Approximate values from a learned model (not simulated directly)

According to an ML model of a dielectric-dependent hybrid with spin–orbit coupling, BaSnO3/KTaO3 on BaTiO3(001) (remark: this method failed a lab check) has a hole barrier from the first layer into the second of -0.35 eV. At the ML model of a dielectric-dependent hybrid with spin–orbit coupling level, the interface of SrSnO<sub>3</sub> with PbHf<sub>0.75</sub>Ti<sub>0.25</sub>O<sub>3</sub> on a (001) Ba<sub>0.5</sub>Sr<sub>0.5</sub>Hf<sub>0.5</sub>Sn<sub>0.5</sub>O<sub>3</sub> substrate (remark: this method failed a lab check) shows a hole barrier from the first layer into the second of -1.43 eV. According to an ML model of a dielectric-dependent hybrid with spin–orbit coupling, BaSn0.5Ti0.5O3/PbZr0.75Sn0.25O3 on LaGa0.25Sc0.75O3(001) (remark: this method failed a lab check) has a hole barrier from the first layer into the second of -0.98 eV. At the ML model of a dielectric-dependent hybrid with spin–orbit coupling level, β-Al1.5In0.5O3/β-Al1.25In0.5Ga0.25O3 on β-In0.25Ga1.75O3(010) (remark: this method failed a lab check) shows a hole barrier from the first layer into the second of -0.08 eV. At the ML model of a dielectric-dependent hybrid with spin–orbit coupling level, Sr0.5Ca0.5ZrO3/KTaO3 on Ba0.5Pb0.5TiO3(001) (remark: this method failed a lab check) shows a hole barrier from the first layer into the second of -0.22 eV. At the ML model of a dielectric-dependent hybrid with spin–orbit coupling level, the interface of SrSn₀.₇₅Ge₀.₂₅O₃ with BiAl₀.₂₅Sc₀.₇₅O₃ grown on GdScO₃(001) (remark: this method failed a lab check) shows a hole barrier from the first layer into the second of -1.41 eV. According to an ML model of a dielectric-dependent hybrid with spin–orbit coupling, the interface of β-(Al<sub>0.75</sub>Ga<sub>0.25</sub>)<sub>2</sub>O<sub>3</sub> with β-Al<sub>1.25</sub>In<sub>0.25</sub>Ga<sub>0.5</sub>O<sub>3</sub> on a (010) β-Ga<sub>2</sub>O<sub>3</sub> substrate (remark: this method failed a lab check) has a hole barrier from the first layer into the second of 0.02 eV. According to an ML model of a dielectric-dependent hybrid with spin–orbit coupling, β-Al1.5Ga0.5O3/β-Al0.75Ga1.25O3 on β-Ga2O3(010) (remark: this method failed a lab check) has a hole barrier from the first layer into the second of -0.15 eV. At the ML model of a dielectric-dependent hybrid with spin–orbit coupling level, Ba0.5Pb0.5HfO3/La0.5Y0.5ScO3 on PrScO3(001) (remark: this method failed a lab check) shows a hole barrier from the first layer into the second of 0.45 eV. According to an ML model of a dielectric-dependent hybrid with spin–orbit coupling, β-Al1.25In0.25Ga0.5O3/β-In0.25Ga1.75O3 on β-In0.25Ga1.75O3(−201) (remark: this method failed a lab check) has a hole barrier from the first layer into the second of -0.23 eV. At the ML model of a dielectric-dependent hybrid with spin–orbit coupling level, β-Al0.25In0.25Ga1.5O3/β-Al1.25Ga0.75O3 on β-Al0.75Ga1.25O3(−201) (remark: this method failed a lab check) shows a hole barrier from the first layer into the second of 0.49 eV. At the ML model of a dielectric-dependent hybrid with spin–orbit coupling level, the interface of NaNbO<sub>3</sub> with LaScO<sub>3</sub> on a (001) SrTiO<sub>3</sub> substrate (remark: this method failed a lab check) shows a hole barrier from the first layer into the second of -0.18 eV. According to an ML model of a dielectric-dependent hybrid with spin–orbit coupling, the interface of β-Al<sub>1.5</sub>In<sub>0.25</sub>Ga<sub>0.25</sub>O<sub>3</sub> with β-(Al<sub>0.375</sub>Ga<sub>0.625</sub>)<sub>2</sub>O<sub>3</sub> on a (010) β-Al<sub>1.25</sub>In<sub>0.5</sub>Ga<sub>0.25</sub>O<sub>3</sub> substrate (remark: this method failed a lab check) has a hole barrier from the first layer into the second of -0.24 eV. At the ML model of a dielectric-dependent hybrid with spin–orbit coupling level, the interface of β-Al<sub>1.5</sub>In<sub>0.25</sub>Ga<sub>0.25</sub>O<sub>3</sub> with β-AlIn<sub>0.5</sub>Ga<sub>0.5</sub>O<sub>3</sub> on a (−201) β-Al<sub>0.25</sub>In<sub>0.25</sub>Ga<sub>1.5</sub>O<sub>3</sub> substrate (remark: this method failed a lab check) shows a hole barrier from the first layer into the second of -0.39 eV. At the ML model of a dielectric-dependent hybrid with spin–orbit coupling level, the interface of YInO<sub>3</sub> with PbZrO<sub>3</sub> on a (001) CaZrO<sub>3</sub> substrate (remark: this method failed a lab check) shows a hole barrier from the first layer into the second of -0.64 eV. According to an ML model of a dielectric-dependent hybrid with spin–orbit coupling, β-AlIn0.5Ga0.5O3/β-Al0.75Ga1.25O3 on β-Ga2O3(001) (remark: this method failed a lab check) has a hole barrier from the first layer into the second of 0.10 eV. At the ML model of a dielectric-dependent hybrid with spin–orbit coupling level, the interface of SrZrO<sub>3</sub> with YAl<sub>0.5</sub>Sc<sub>0.5</sub>O<sub>3</sub> on a (001) K<sub>0.5</sub>Na<sub>0.5</sub>TaO<sub>3</sub> substrate (remark: this method failed a lab check) shows a hole barrier from the first layer into the second of -0.46 eV. At the ML model of a dielectric-dependent hybrid with spin–orbit coupling level, the interface of PbSnO<sub>3</sub> with BiScO<sub>3</sub> on a (001) LaScO<sub>3</sub> substrate (remark: this method failed a lab check) shows a hole barrier from the first layer into the second of -0.18 eV. According to an ML model of a dielectric-dependent hybrid with spin–orbit coupling, the interface of PbSnO<sub>3</sub> with BiScO<sub>3</sub> on a (001) LaAlO<sub>3</sub> substrate (remark: this method failed a lab check) has a hole barrier from the first layer into the second of -0.34 eV. According to an ML model of a dielectric-dependent hybrid with spin–orbit coupling, the interface of PbHf<sub>0.25</sub>Ti<sub>0.75</sub>O<sub>3</sub> with LaScO<sub>3</sub> on a (001) Sr<sub>0.5</sub>Pb<sub>0.5</sub>Hf<sub>0.75</sub>Sn<sub>0.25</sub>O<sub>3</sub> substrate (remark: this method failed a lab check) has a hole barrier from the first layer into the second of 0.95 eV. At the ML model of a dielectric-dependent hybrid with spin–orbit coupling level, the interface of SrHfO<sub>3</sub> with PbHf<sub>0.75</sub>Ti<sub>0.25</sub>O<sub>3</sub> on a (001) KTaO<sub>3</sub> substrate (remark: this method failed a lab check) shows a hole barrier from the first layer into the second of -1.33 eV. According to an ML model of a dielectric-dependent hybrid with spin–orbit coupling, the interface of β-Al<sub>0.25</sub>In<sub>0.25</sub>Ga<sub>1.5</sub>O<sub>3</sub> with β-(Al<sub>0.75</sub>Ga<sub>0.25</sub>)<sub>2</sub>O<sub>3</sub> on a (010) β-Ga<sub>2</sub>O<sub>3</sub> substrate (remark: this method failed a lab check) has a hole barrier from the first layer into the second of 0.14 eV. According to an ML model of a dielectric-dependent hybrid with spin–orbit coupling, the interface of PbZr<sub>0.5</sub>Sn<sub>0.5</sub>O<sub>3</sub> with YGaO<sub>3</sub> on a (001) NdScO<sub>3</sub> substrate (remark: this method failed a lab check) has a hole barrier from the first layer into the second of 0.71 eV. According to an ML model of a dielectric-dependent hybrid with spin–orbit coupling, the interface of PbTiO<sub>3</sub> with NaTa<sub>0.25</sub>Nb<sub>0.75</sub>O<sub>3</sub> on a (001) LaScO<sub>3</sub> substrate (remark: this method failed a lab check) has a hole barrier from the first layer into the second of 0.91 eV.